ML-hybrid DFT (HSE06) predicts that Sr7Ti2Nb4O21 in R-3m has a reflectance in the transparent region below the gap of 0.130.
ML-hybrid DFT (HSE06) gives Bi2YO4Cl in P4/mmm a reflectance in the transparent region below the gap of 0.141.
ML-hybrid DFT (HSE06) gives SnCl2 in Pa-3 a reflectance in the transparent region below the gap of 0.138.
ML-DFT (r2SCAN) predicts that Ag3LaS3 in R-3 has a reflectance in the transparent region below the gap of 0.204.